Estimates, from a fitted model

For each compound: ML-estimated static dielectric constant; ML-estimated total thermal conductivity [W/(m K)]; ML-estimated volume per atom [Å³]; ML-estimated θ_D [K]
LuCr₂O₅: 14.9 4.5 10.9 512
Sr10V6O25: 11.8 2.3 14.4 384
Zn₂AgClO₅: 8.2 1.0 13.9 262
Sc₀.₆₁Ga₀.₃₉N: 30.8 7.0 11.3 640
C2/m ZnNi5O6: 12.7 10 9.3 568
RbNdAs₄O₁₂: 8.8 2.6 14.7 356
TbTiO₃: 15.1 3.1 11.7 468
Ba₃ZnO₄ (Fm3̄m, #225): 22.4 1.3 18.5 291